Surrogate-model predictions

When AlSb (111)B on AlPO4 (0001) is calculated with surrogate r²SCAN+rVV10, the work of separation (WoS) is 0.7 J m⁻². When the Ni2Si (100)/Fe (110) interface is calculated with surrogate r²SCAN+rVV10 (remark: this method has passed no lab check, and failed one on pairs that react), the interfacial cleavage energy is 4.3 J m⁻². When WSi2 (001) on Rh (100) is calculated with surrogate r²SCAN+rVV10, the work of separation (WoS) is 5.6 J m⁻². We ran surrogate r²SCAN+rVV10 on NiSi (011) on Ta5B6 (010) and found that its work of separation (WoS) is 3.8 J m⁻². When Cs2PbCl6 (100) on SiO2 (001) (P41212) is calculated with surrogate r²SCAN+rVV10, the work of separation (WoS) is 1.3 J m⁻². We ran surrogate r²SCAN+rVV10 on Cr(110) on Pd2Si(0001) (Fe2P structure) (remark: this method has passed no lab check, and failed one on pairs that react) and found that its interfacial cleavage energy is 3.3 J m⁻². We ran surrogate r²SCAN+rVV10 on Pm-3n Nb3Au(100) on I4/mmm Pt2Si(101) and found that its work of separation (WoS) is 3.9 J m⁻². We ran surrogate r²SCAN+rVV10 on P2/c NiWO4(120) on R-3m Al4C3(0001) and found that its work of separation (WoS) is 1.2 J m⁻². We ran surrogate r²SCAN+rVV10 on the B-ended ZrB2 (0001)/V (110) interface (remark: this method has passed no lab check, and failed one on pairs that react) and found that its interfacial cleavage energy is 6.8 J m⁻². When DyH2 (111) on Bi3Se4 (0001) is calculated with surrogate r²SCAN+rVV10, the work of separation (WoS) is 1.3 J m⁻². When SrWO4 (101) on AlF3 (01-12) is calculated with surrogate r²SCAN+rVV10, the work of separation (WoS) is 0.4 J m⁻². When PrHg (111) on Ag2SiO3 (001) is calculated with surrogate r²SCAN+rVV10 (remark: this method failed a lab check: work of separation), the work of separation (WoS) is 2.8 J m⁻². We ran surrogate r²SCAN+rVV10 on P6222 NbGe2(0001) on Fm-3m PbS(111) (remark: this method failed a lab check: work of separation) and found that its work of separation (WoS) is 1 J m⁻². When the α-silicon nitride-type Si3N4 (10−10)/Al (001) interface is calculated with surrogate r²SCAN+rVV10 (remark: this method failed its lab check), the interfacial cleavage energy is 2.7 J m⁻². We ran surrogate r²SCAN+rVV10 on Mo3Ge (110) on InGaAs2 (100) [zincblende (110)] (remark: this method failed a lab check: work of separation) and found that its work of separation (WoS) is 3 J m⁻². We ran surrogate r²SCAN+rVV10 on the SrO (110)/Tl (0001) interface (remark: this method failed a lab check: a work of adhesion's change between two substrates) and found that its interfacial cleavage energy is 0.9 J m⁻².